## Zr2Ti13In4As6N in Cmcm, No. 63, (010) surface plane
ML-r²SCAN results
E_surf: 1.3 J/m²

## Y8C5 in C2/m, (20-1) surface
ML-r²SCAN results
E_surf: 0.9 J/m²

## Ti15N6O4 in Immm, No. 71, (112) surface plane
ML-GGA-PBEsol results
E_surf: 2.1 J/m²

## Bi15GaV16O64 in I-4m2, (116) surface
ML-r²SCAN results
E_surf: 0.6 J/m²

## LaPt3Cu2 in P6/mmm, No. 191, (11-21) surface plane
ML-r²SCAN results
E_surf: 1.6 J/m²

## AuGaBi3 in Ima2, No. 46, (011) surface plane
ML-r²SCAN results
E_surf: 0.3 J/m²

## LaMg6Pd4 in P-6m2, (21-31) surface
ML-r²SCAN results
E_surf: 1.1 J/m²

## TiSi2O6 in Pnnm, (110) surface
ML-r²SCAN results
E_surf: 0.7 J/m²